RbK2P (Fm-3m), (110) surface by ML-DFT (r2SCAN) → surface energy 0.3 J/m²
Ag3OsBr2F6 (C2/m), (111) surface by ML-DFT (r2SCAN) → surface energy 0.2 J/m²